Estimated by a model fitted to DFT

formula, symmetry, case, method, result
GeO2, P3121, "migration of interstitial Co, α-quartz, charge +3", ML-r2SCAN, migration energy 0.5 eV
Ga2O3, C2/m, "N migration by the interstitial mechanism, β-phase, charge 0", surrogate HSE06, migration enthalpy 1.36 eV
rock-salt ZrN, -, Nb substituting Zr and migrating via a Zr vacancy, surrogate r2SCAN, energy barrier for diffusion (excluding formation) 4.34 eV
HfO2, Pca21, "Cr interstitial in the +6 charge state, polar orthorhombic", ML-r2SCAN, activation energy for migration 2.34 eV
SiC, -, "Ni(C) diffusing via V(C) in charge state +1, 4H", surrogate HSE06, activation energy for migration 4.52 eV
monoclinic ZrO2, -, Zn_i [+2], ML-estimated r2SCAN, migration barrier 2.22 eV
GaAs, -, "S_As with a neighbouring V_As with charge 0, zinc-blende", estimated HSE06, long-range migration barrier 2.56 eV
BAs, F-43m, "migration of interstitial hydrogen, zinc-blende, charge +1", ML-predicted r2SCAN, diffusion barrier 0.59 eV